Estimates for ideal, clean interfaces

ML-r2SCAN+rVV10 predicts that the PtSi(100)/Fe3Al2Si4(001) interface has a work of separation of 3.86 J/m².
ML-r2SCAN+rVV10 predicts that C2/m Al2O3(100) on Fd-3m MgAl2O4(111) has a work of separation of 1.73 J/m².